Crystal, Functional, Remark, Threshold shift [V]
"SiO2/HfO2 (amorphous, oxide dipole layer with Th/Po = 75/25)", ML-DFT (r2SCAN), a learned potential made the glass; this method failed a lab check; the HfO2 is largely crystalline, -0.713